Learned estimates of DFT results for materials that may not exist (not calculations):

When ZrTi3Sc2 (space group Cmcm) is calculated with ML-DFT (r2SCAN), the cell volume per atom is 20.8 Å3/atom.
We ran ML-DFT (r2SCAN) on Nb2PtS6 (space group P42/n) and found that its net magnetic moment μ is 0.000 μ_B/atom.
When Zr₄BiAs₂ (space group I4̄2d) is calculated with ML-r2SCAN+rVV10, the density of states at the Fermi level is 0.602 per eV per atom.
When an In₂BeVO₆(010) slab (space group P2₁/c) is calculated with ML-r2SCAN+U, the isotropic surface stress f (tensile positive) is 1.14 N/m.
We ran ML-r2SCAN+rVV10 shifted to the HSE06 gap on NaLiCrSe₆ (space group R3̄c) and found that its lowest photon energy with direct absorption coefficient α_dir ≥ 1 μm⁻¹ is 1.44 eV.
When Pd3Au4Zn (space group C2/m) is calculated with ML-DFT (r2SCAN), the cell volume per atom is 16.0 Å3/atom.
When C6H6F4Nb4O8 (space group P21/c) is calculated with ML-r2SCAN+rVV10, the density ρ is 3.44 g/cm^3.
When CoAl₄O₇ (space group Cmcm) is calculated with ML-r2SCAN+U, the Poisson's ratio (μ) is 0.321.